Estimated by a model fitted to DFT

the yellow TlI (010)/tetragonal BaTiO3 (210) interface was studied in estimated r2SCAN+rVV10, where its work of separation equals 0.63 J/m².

the cubic Sr3SnO (100)/orthorhombic antiperovskite Ba3GeO (010) interface was studied in estimated r2SCAN+rVV10 (remark: this method failed a lab check: work of separation), where its work of separation equals 0.99 J/m².